Machine-learning estimates, not calculations

| crystal | symmetry | case | method | remark | result |
|---|---|---|---|---|---|
| quartz (SiO2) | P3221 | Li–C complex (Li_{Si}–C_{Si}) | ML-HSE | shallow levels aren't counted | (+/0) CTL above the VBM 1.5 eV |
| polar orthorhombic HfO2 | Pca21 | O–Br complex (O_{i}–Br_{O}) | ML-HSE | shallow levels aren't counted | (-/3-) CTL above the VBM 5.39 eV |